Rough figures, taken from calculations and perturbed at random.

Next is W on Hf's site next to a vacancy of Zr in HfZrO4 (Pc, an ordered alloy) (remark: v_Zr(0) can rearrange into a lower defect; the host may rearrange around v_Zr(0); v_Zr can rearrange into a lower defect; a level of W_Hf–v_Zr may be missing), where approximate HSE06 puts the Eb (energy cost of separating the pair) for neutral defects at 4.82 eV.
For the Eb (energy cost of separating the pair) for neutral defects for a Sn-vacancy complex in diamond-cubic germanium (Fd3̄m, cubic), the approximate HSE06 value is about 0.82 eV.
We consider a pair made of Li in an interstitial position and a Si monovacancy in low quartz (silicon(IV) oxide) (remark: the host may rearrange around v_Si–Li_i(0)), for which the approximate HSE06 Eb (energy cost of separating the pair) for neutral defects is 5.21 eV.
Checked the approximate HSE06 Eb (energy cost of separating the pair) for neutral defects for a pair made of H in an interstitial position and substitutional Sn on the In site in indium gallium zinc oxide (P2/m, monoclinic, an ordered alloy) and got about -0.6 eV.
System: a pair made of substitutional Sn on the Ga site and substitutional C on the O site in beta-gallium sesquioxide (C2/m, monoclinic); functional: approximate HSE06; Eb (energy cost of separating the pair) for neutral defects: 1.2 eV.
For a pair made of substitutional O on the P site and substitutional Cd on the In site in ZB indium monophosphide, approximate HSE06 gives the Eb (energy cost of separating the pair) for neutral defects as 1.38 eV.
Estimated Eb (energy cost of separating the pair) for neutral defects for a pair made of H in an interstitial position and P on a lattice site in α-germanium (approximate HSE06): 1.38 eV.
The predicted Eb (energy cost of separating the pair) for neutral defects for a pair made of an O monovacancy and substitutional P on the Ge site in α-quartz germanium(IV) oxide (P3₁21, trigonal) (remark: P_Ge–v_O(0) is lower with its parts further apart), using approximate HSE06, is -0.49 eV.
Approximate HSE06 puts the Eb (energy cost of separating the pair) for neutral defects for a pair made of F in an interstitial position and substitutional Li on the Zn site in indium gallium zinc oxide (P2/m, monoclinic, an ordered alloy) (remark: Li_Zn–F_i(0) can rearrange into a lower defect; Li_Zn–F_i can rearrange into a lower defect; F_i can rearrange into a lower defect) at about 0.55 eV.
Approximate HSE06 predicts the Eb (energy cost of separating the pair) for neutral defects for a pair made of O in an interstitial position and As on a lattice site in c-elemental silicon to be 0.07 eV.
Approximate HSE06 puts the Eb (energy cost of separating the pair) for neutral defects for a pair made of substitutional N on the O site and substitutional Ag on the Zn site in wurtzite zinc monoxide at 1.2 eV.
With the approximate HSE06 functional, the Eb (energy cost of separating the pair) for neutral defects for Zn on Ga's site next to Zn on Ga's site in zinc-blende GaAs (F-43m) works out to -0.35 eV.
Applied to a pair made of a Ga monovacancy and substitutional Be on the Ga site in beta-gallium sesquioxide (C2/m, monoclinic) (remark: Be_Ga–v_Ga(0) can rearrange into a lower defect; Be_Ga–v_Ga can rearrange into a lower defect; v_Ga can rearrange into a lower defect), approximate HSE06 gives the Eb (energy cost of separating the pair) for neutral defects as about 1.0 eV.
Within the approximate HSE06 approximation, the Eb (energy cost of separating the pair) for neutral defects for In on Ga's site next to Li on Ga's site in wurtzite GaN (P63mc) takes the value 0.0 eV.
Question: For a pair made of substitutional Y on the Al site and substitutional Ge on the Al site in corundum (aluminum(III) oxide), what is the Eb (energy cost of separating the pair) for neutral defects in approximate HSE06? Answer: 0.36 eV.
As for a pair made of substitutional N on the O site and substitutional Ga on the Sn site in rutile tin(IV) oxide (P4₂/mnm, tetragonal), the Eb (energy cost of separating the pair) for neutral defects with approximate HSE06 comes out at 0.7 eV.
If you need the Eb (energy cost of separating the pair) for neutral defects for a pair made of a P monovacancy and substitutional Si on the Ga site in cubic gallium monophosphide (remark: Si_Ga–v_P can rearrange into a lower defect; v_P can rearrange into a lower defect), approximate HSE06 gives about 1.58 eV.
